A fitted model's guesses for real and hypothetical materials

Ge (111)/YSb interface
functional: ML-r2SCAN
interface energy per unit area: 0.4 J m-2

monoclinic SnSr10Na4Ge3Se10 (C2/c)
functional: ML-HSE06
predicted Eg: 1.3 eV

orthorhombic LaB3N4 (Cmmm)
functional: ML-PBEsol
E_f: -1.3 eV atom⁻¹

trigonal zinc palladium gallium telluride (ZnPdGa2Te5) (P3m1)
functional: ML-r2SCAN+rVV10
bulk modulus B: 38 GPa

a-Ge0.55S0.38Ag0.07
functional: ML-r2SCAN+rVV10
remark: a learned potential made the glass
material density: 4.4 g/cm3

tetragonal zinc manganese oxide (ZnMnO3) (I4/mcm), Mn(i) center
functional: ML-HSE06
remark: further charges may be stable
(-1/0) charge transition level above the VBM: 2.6 eV

tetragonal potassium uranium oxide (K4UO5) (I4/m), V(K) center, in the growth limit that most favours this defect
functional: ML-r2SCAN with HSE06 band edges
remark: further charges may be stable
defect formation energy at mid-gap: 0.5 eV

a-Bi0.64Nb0.36O1.86
functional: ML-r2SCAN
remark: a learned potential made the glass
static k value: 29

SnSeS (P-6m2), S on Sn's site
functional: ML-HSE06
remark: further charges may be stable
(-1/0) charge transition level above the VBM: 1.2 eV

cubic VW2Mo intermetallic (Fm-3m), (221) facet
functional: ML-RPBE
E_ads(H) from RPBE: -0.7 eV

a-Y0.5Hf0.28Ti0.22O1.75
functional: ML-r2SCAN+rVV10
remark: a learned potential made the glass
modulus of elasticity: 126 GPa

cubic nickel orthotitanate (Fd-3m)
functional: ML-r2SCAN, quasi-harmonic to first order
average linear CTE at 300 K (r2SCAN): 6 ppm/°C

orthorhombic calcium copper oxide (CaCu2O3) (Cmmm), at T = 300 K
functional: ML-r2SCAN
lattice thermal conductivity without isotope scattering: 8 W/(m·K)

monoclinic C15H20Cl2NRh (P21/m)
functional: ML-r2SCAN+rVV10
E_f: -0.1 eV atom⁻¹

trigonal Ba3Te2S (P-3m1)
functional: ML-r2SCAN+rVV10
E_f: -2.2 eV atom⁻¹

Pt3Mg on top of SiO2
functional: ML-r2SCAN
remark: a learned potential made the glass; this method failed a lab check
WF_eff: 4.1 eV

monoclinic sodium tungsten fluoride (NaWF6) (C2/m), (100) facet, from the bulk band edges
functional: ML-r2SCAN+U
ionization energy: 6.3 eV

As (C2/m), (11-1) surface
functional: ML-r2SCAN+rVV10
surface energy σ: 0.2 J m-2

hexagonal gallium(II) sulfide (P63/mmc), P(S) center, in the growth limit that most favours this defect
functional: ML-r2SCAN+rVV10 with HSE06 band edges
remark: further charges may be stable
defect formation energy at mid-gap: 0.9 eV

crystalline TaC on top of Al2O3, interfacial oxygen 2 nm⁻²
functional: ML-r2SCAN
remark: a learned potential made the glass
unrelaxed Wad: 3.2 J m-2

ZrIr2 on Si(110), with segregated Er
functional: ML-r2SCAN with HSE06 band edges
remark: this method failed a lab check; 4f levels left out
electron Schottky barrier: 0.5 eV

monoclinic Hf4BC2 (C2/m), (31-1) facet
functional: ML-RPBE
adsorption energy of OH calculated with the RPBE functional: -1.9 eV

monoclinic sodium strontium titanium oxide (Na2Sr9Ti3O17) (P21)
functional: ML-r2SCAN
remark: without LO-TO splitting
top zone-centre optical mode: 801 1/cm

a-Se0.29Ge0.27Sb0.26As0.18
functional: ML-r2SCAN
remark: a learned potential made the glass
static k value: 24